Estimates for ideal, clean interfaces

- ZrW₂(110)/MoN(101̄0) interface: estimated r2SCAN+rVV10 ideal work of separation (W_sep) 4.37 J m-2
- BaZrO₃(100)/YF₃(010) interface: estimated r2SCAN+rVV10 ideal work of separation (W_sep) 0.66 J m-2
- Im-3m K(100) on Pnma GdGaO3(001): estimated r2SCAN+rVV10 (remark: this method failed a lab check: work of separation) ideal work of separation (W_sep) 0.74 J m-2
- La(001) on PtSi(111) (MnP structure): estimated r2SCAN+rVV10 (remark: this method has passed no lab check, and failed one on pairs that react) separation work 3.1 J m-2
- ZrB₁₂(100)/Ti₅Al₂C₃(0001) interface: estimated r2SCAN+rVV10 ideal work of separation (W_sep) 5.05 J m-2
- cubic TaN(100)/KMgF₃(100) interface: estimated r2SCAN+rVV10 (remark: this method failed a lab check: work of separation) ideal work of separation (W_sep) 0.62 J m-2
- Ni(111) on WSi2(101) (molybdenum disilicide structure): estimated r2SCAN+rVV10 (remark: this method has passed no lab check, and failed one on pairs that react) separation work 4.46 J m-2
- Pd₂B(110)/SnO₂(110) interface: estimated r2SCAN+rVV10 (remark: this method failed a lab check: work of separation) ideal work of separation (W_sep) 1.44 J m-2
- I4/mmm Y2BiO2(101) on I4/mmm Gd2BiO2(103): estimated r2SCAN+rVV10 ideal work of separation (W_sep) 1.29 J m-2
- Pt(110)/RbDyS₂(0001) interface: estimated r2SCAN+rVV10 (remark: this method failed a lab check: work of separation) ideal work of separation (W_sep) 0.63 J m-2
- Fm-3m Pt(100) on P-3m1 Co2AlSi2(0001): estimated r2SCAN+rVV10 ideal work of separation (W_sep) 4.65 J m-2
- PdCu₃(111)/Cu₂O(111) interface: estimated r2SCAN+rVV10 (remark: this method failed a lab check: work of separation) ideal work of separation (W_sep) 2.12 J m-2
- R-3 Mo3Te4(10-11) on Pm-3m SmRh(100): estimated r2SCAN+rVV10 ideal work of separation (W_sep) 2.31 J m-2
- Tl(101̄1)/ZrB₂(101̄1) interface: estimated r2SCAN+rVV10 ideal work of separation (W_sep) 1.54 J m-2
- InGaO₃(112̄0)/CuAlSe₂(101) interface: estimated r2SCAN+rVV10 ideal work of separation (W_sep) 1.42 J m-2
- PrSF(001)/TiO₂(112) [I4₁/amd] interface: estimated r2SCAN+rVV10 ideal work of separation (W_sep) 1.07 J m-2
- AcH₂(111)/Tb(101̄0) interface: estimated r2SCAN+rVV10 ideal work of separation (W_sep) 1.43 J m-2
- Mo₅Ge₃(110)/CoB(110) interface: estimated r2SCAN+rVV10 ideal work of separation (W_sep) 4.29 J m-2
- LaScO₃(001)/BiInO₃(010) interface: estimated r2SCAN+rVV10 ideal work of separation (W_sep) 2.68 J m-2
- Ti₃SiC₂(0001)/CdBr₂(0001) [4H polytype] interface: estimated r2SCAN+rVV10 (remark: this method failed a lab check: work of separation) ideal work of separation (W_sep) 1.89 J m-2
- Ni₃Se₂(101̄1)/Ca₃SnO(100) interface: estimated r2SCAN+rVV10 (remark: this method failed a lab check: work of separation) ideal work of separation (W_sep) 1.14 J m-2
- Pnnm Zr2Se(100) on P-3m1 PtTe2(0001): estimated r2SCAN+rVV10 ideal work of separation (W_sep) 1.13 J m-2
- ThNi₂(0001)/PbF₂(111) interface: estimated r2SCAN+rVV10 (remark: this method failed a lab check: work of separation) ideal work of separation (W_sep) 1.32 J m-2
- Pnma Ni2Ge(001) on R-3 MgTiO3(01-12): estimated r2SCAN+rVV10 (remark: this method failed a lab check: work of separation) ideal work of separation (W_sep) 1.5 J m-2
- P-31m CdAs2O6(10-10) on R-3c Ga2O3(10-11): estimated r2SCAN+rVV10 ideal work of separation (W_sep) 1.22 J m-2
- NiAl(110)/BaWO₄(101): estimated r2SCAN+rVV10 (remark: this method failed a lab check: a work of adhesion's change between two substrates) separation work 0.47 J m-2
- RuP₂(010)/CuGaSe₂(103) interface: estimated r2SCAN+rVV10 ideal work of separation (W_sep) 1.13 J m-2
- InTe(111)/Cu₂HgSiS₄(010) interface: estimated r2SCAN+rVV10 (remark: this method failed a lab check: work of separation) ideal work of separation (W_sep) 0.38 J m-2
- RuAl(110)/Hf-terminated SrHfO₃(010): estimated r2SCAN+rVV10 (remark: this method failed a lab check: a work of adhesion's change between two substrates) separation work 1.56 J m-2
- Pm-3m BaMoO3(100) on I4/mmm SrO2(001): estimated r2SCAN+rVV10 (remark: this method failed a lab check: work of separation) ideal work of separation (W_sep) 1.08 J m-2
- MnSb(101̄0)/Ta(110) interface: estimated r2SCAN+rVV10 ideal work of separation (W_sep) 2.88 J m-2
- AgCl(100)/In₄Sn₃O₁₂(001) interface: estimated r2SCAN+rVV10 ideal work of separation (W_sep) 0.92 J m-2